| compound | symmetry | method | optical reflectivity R at 650 nm [%] |
|---|---|---|---|
| Pt3AlIr2Ca2 | Cm, no. 8 | ML-DFT-r2SCAN | 59.7 |
| PbAuLa | P63mc, no. 186 | ML-DFT-r2SCAN | 59.9 |
| IrPt2Te6 | C2/m, no. 12 | ML-r²SCAN+rVV10 | 48.0 |
| CuNi8 | P42/mnm, no. 136 | ML-DFT-r2SCAN | 70.0 |